Compound; Symmetry; Method; Bulk modulus [GPa]
FeCoGe3Rh4S14; F-43m; ML-r2SCAN+rVV10; 90
Ag2CuZrSe4; P2/m; ML-r2SCAN+rVV10; 69
YbPd4Be; P6/mmm; ML-r2SCAN meta-GGA; 135
Mg3Mn2Ni5Pd5O20; P1; ML-r2SCAN+U; 159
Fe9Ti11Si12; P-62m; ML-r2SCAN meta-GGA; 157
cobalt arsenide (CoAs); Pnma; ML-r2SCAN meta-GGA; 163
SrLaAgSe2S; Cmcm; ML-r2SCAN+rVV10; 51.3
K2NaGaO3; Cmme; ML-r2SCAN meta-GGA; 59